Machine-learning estimates, not calculations

According to estimated DFT-HSE06, interstitial Ni next to interstitial Ni in θ-Al2O3 (C2/m) has a binding energy E_b (Niᵢ[1+] + Niᵢ[1+] ⇌ (Niᵢ-Niᵢ)[2+], energy released on pairing) of -0.23 eV. According to ML-DFT-HSE06, a Ca–C defect pair (Ca_{Ga}–C_{N}) in wurtzite GaN has a binding energy E_b (p-type limit, E_F = E_v, energy released on pairing) of 3.26 eV.